Estimates, from a fitted model

Columns: ML-estimated bulk modulus [GPa]; ML-estimated volume per atom [Å³ per atom]; ML-estimated formation enthalpy [eV/atom]
LaCo4Tc2Cl18 is 18 24.5 -1.2
Al2.01SiO4.43F1.6H0.4 is 150 9.37 -3.4
TiB6 is 190 8.53 -0.25
TeI2 is 13 40.2 -0.09
Zn3Pd20P6 is 160 14.31 -0.53
P-3m1 TmCu2Mo2 is 140 16.35 -0.06
BaHo2Ni0.98Co0.02O5 is 140 13.56 -3.1
K2Sb3Se4I3Cl6 is 15 32.2 -0.8